Surrogate-model predictions

## orthorhombic hafnium dioxide in No. 29, Lu_Hf-F_i associate
estimated HSE06 results
pair binding energy (Lu_Hf′ + F_i^× -> (Lu_Hf-F_i)′, positive means attraction): 0.32 eV

## beta-Ga2O3 in C2/m, W on Ga's site next to interstitial Co
estimated HSE06 results
pair binding energy (W_Ga^× + Co_i^• + e⁻ -> (W_Ga-Co_i)^×, positive means attraction): 0.17 eV